ML estimates for materials that may not exist

With ML-RPBE, we obtain for a (0001)-oriented surface of ScMn₆Sn₆ (P6/mmm) an adsorption energy of H by RPBE of -0.50 eV. Calculations on a (110)-oriented surface of Fe₂CoNi (Pmmm) with ML-RPBE yield an adsorption energy of C by RPBE of 1.88 eV. Calculations on the (103) surface of K2Pb2Te3 (Pnma) with ML-BEEF-vdW, on RPBE's structures yield an adsorption energy of O by BEEF-vdW of 1.03 eV. With ML-DFT-r2SCAN, we obtain for a (001)-oriented surface of Er₂OsFe₄Si₂ (I4/mmm) an adsorption energy of O by r2SCAN of -2.03 eV. With ML-RPBE, we obtain for a (100)-oriented surface of Cu₅V₂O₈ (P2₁/c) an adsorption energy of OOH by RPBE of 4.08 eV. Calculations on a (118)-oriented surface of Sr₆MgAl (I4/mmm) with ML-RPBE yield an adsorption energy of CO by RPBE of -1.19 eV. Calculations on a (001)-oriented surface of Y₂Zr₃Ge₄ (P2₁/c) with an ML model of the study of adsorption in HSE06 (starting from r2SCAN's structures) yield an adsorption energy of CO by HSE06 of -2.59 eV. Calculations on a (001)-oriented surface of TaRuPd₂ (I4/mmm) with ML-RPBE yield an adsorption energy of CO by RPBE of -1.28 eV.